Neural-network predictions for real and hypothetical materials.

Within ML-r2SCAN+rVV10, Bi3Te4 (space group R-3m) is found to have a F_vib including zero-point energy at 200 K of -35 meV/atom.
Within ML-r2SCAN+rVV10, Zn3ZrS5 (space group Pmc21) is found to have a F_vib including zero-point energy at 200 K of 19 meV/atom.
Within ML-r²SCAN, TbGa2 (space group Cmcm) is found to have a F_vib including zero-point energy at 200 K of -6 meV/atom.
RbCaP3O9 (space group P-6c2) was studied in ML-r²SCAN, where its F_vib including zero-point energy at 200 K equals 79 meV/atom.
NaPbBiO3 (space group P21/m) was studied in ML-r²SCAN, where its F_vib including zero-point energy at 200 K equals 23 meV/atom.
Within ML-r²SCAN, niobia (space group Cmcm) is found to have a F_vib including zero-point energy at 200 K of 61 meV/atom.
Within ML-r²SCAN, Ba3Sr2Ga6Si3 (space group R3m) is found to have a F_vib including zero-point energy at 200 K of -5 meV/atom.
aluminium selenate (space group R-3) was studied in ML-r²SCAN, where its F_vib including zero-point energy at 200 K equals 75 meV/atom.
Sr6V2RuO12 (space group C2/m) was studied in ML-r²SCAN, where its F_vib including zero-point energy at 200 K equals 43 meV/atom.
Sr6PtRu2O12Br2 (space group P-3m1) was studied in ML-r²SCAN, where its F_vib including zero-point energy at 200 K equals 36 meV/atom.
Within ML-r²SCAN, CoRh7 (space group P-6m2) is found to have a F_vib including zero-point energy at 200 K of 13 meV/atom.
Cd4Si5Hg6Se10S10 (space group P4/nmm) was studied in ML-r2SCAN+rVV10, where its F_vib including zero-point energy at 200 K equals 3 meV/atom.